Estimated by a model fitted to DFT

* monoclinic HfO2, interstitial Be atom paired with a Ba-for-Hf substitution: ML-DFT-HSE06 binding energy (energy cost of separating the pair) for Ba_Hf^0 + Be_i^2+ -> (Ba_Hf-Be_i)^2+ 0.41 eV
* hexagonal GaN, Ga antisite on the N site paired with a C-for-Ga substitution: estimated DFT-HSE06 binding energy (energy cost of separating the pair) for C_Ga^+ + Ga_N^0 -> (C_Ga-Ga_N)^+ 2.88 eV
* 3C-SiC (F-43m), Be-for-C substitution paired with an Al-for-Si substitution: estimated DFT-HSE06 binding energy (energy cost of separating the pair) for neutral pair from neutral constituents 1.39 eV
* InGaZnO4 (P2/m), B on In's site next to Hf on Zn's site, an ordered alloy: surrogate DFT-HSE06 binding energy (energy cost of separating the pair) for B_In^0 + Hf_Zn^2+ -> (B_In-Hf_Zn)^2+ 0.39 eV